Rough figures, taken from calculations and perturbed at random.

Based on approximate HSE06 with spin–orbit coupling, the valence band lineup (Al0.625Ga0.375As measured from AlAs0.375P0.625) for an Al0.625Ga0.375As/AlAs0.375P0.625 heterostructure, (001) orientation, at the in-plane lattice constant of AlAs0.6875P0.3125 is estimated at 0.54 eV.
For a system consisting of ZnS0.0625Te0.9375/InP0.6875Sb0.3125 on InAs(110), the approximate HSE06 with spin–orbit coupling valence band lineup (ZnS0.0625Te0.9375 measured from InP0.6875Sb0.3125) is -0.12 eV.
The approximate HSE06 with spin–orbit coupling value of the valence band lineup (InAs0.25Sb0.75 measured from In0.9375Ga0.0625As0.5Sb0.5) for an InAs0.25Sb0.75/In0.9375Ga0.0625As0.5Sb0.5 heterostructure, (001) orientation, at the in-plane lattice constant of InAs0.5Sb0.5 (remark: a layer has next to no gap) is about 0.22 eV.
Q: What is the approximate dielectric-dependent hybrid with spin–orbit coupling valence band lineup (SrZr0.25Hf0.75O3 measured from BiSc0.75In0.25O3) for a SrZr0.25Hf0.75O3/BiSc0.75In0.25O3 heterostructure, (001) orientation, at the in-plane lattice constant of SrZr0.25Hf0.75O3? A: -1.2 eV.
The valence band lineup (GaAs0.875Sb0.125 measured from GaAs) for a GaAs0.875Sb0.125/GaAs heterostructure, (001) orientation, at the in-plane lattice constant of GaAs, according to approximate HSE06 with spin–orbit coupling, is about 0.08 eV.
The entry for a GaAs0.625Sb0.375/GaAs heterostructure, (001) orientation, at the in-plane lattice constant of GaAs records the approximate HSE06 with spin–orbit coupling valence band lineup (GaAs0.625Sb0.375 measured from GaAs) as 0.53 eV.
Applied to an In0.5625Al0.4375P/Zn0.5Cd0.5S heterostructure, (110) orientation, at the in-plane lattice constant of Ge, approximate HSE06 with spin–orbit coupling gives the valence band lineup (In0.5625Al0.4375P measured from Zn0.5Cd0.5S) as about 1.0 eV.
